Task: estimate the ML-r2SCAN+U result for HfMg9SnO13 (P4/n, #85).
Answer: vibrational free energy at 600 K -23 meV atom⁻¹

Q: What does ML-r2SCAN give for HfPdSi (P-62m)?
A: The vibrational free energy at 600 K is -141 meV atom⁻¹.

Q: What does ML-r2SCAN+U give for NNbO3 (Pnma, #62)?
A: The vibrational free energy at 600 K is -27 meV atom⁻¹.

Task: estimate the ML-r2SCAN+rVV10 result for CaSrZnP2 (Cmc21, #36).
Answer: vibrational free energy at 600 K -143 meV atom⁻¹